CsTlTiF6 (P312, #149)
functional: ML-HSE06 hybrid DFT
predicted energy gap: 5.45 eV

Pm-3m KTaO3(110) on P42/mnm TiO2(101)
functional: ML-r2SCAN+rVV10 with HSE06 band edges
valence band step from TiO2 to KTaO3: -0.77 eV

Rb6MgBr8 (Fm-3m)
functional: ML-r2SCAN+rVV10
average electron effective mass: 0.41 mₑ

Ba2Y14Al4O5Ti2 (I4/mmm, #139)
functional: ML-r2SCAN+rVV10
shear elastic modulus: 43.2 GPa

amorphous SnO2–TiO2–Y2O3–BaO (56.7 mol% SnO2, 31 mol% TiO2, 7 mol% Y2O3, 5.3 mol% BaO)
functional: ML-r2SCAN meta-GGA
remark: a learned potential made the glass
DC dielectric constant: 17.3

W5Sn3 (I4/mcm, #140), (100)-oriented surface
functional: ML-r2SCAN meta-GGA
electron work function: 4.26 eV

Ir(111)/Al-terminated 211 MAX-structured Ti2AlN(0001) stack
functional: ML-r2SCAN+rVV10
remark: this method failed a lab check
ideal work of separation (W_sep): 5.01 J/m²

amorphous Ge8Sb11Se56S25
functional: ML-r2SCAN+D3
remark: a learned potential made the glass
predicted band gap (tail states excluded): 1.55 eV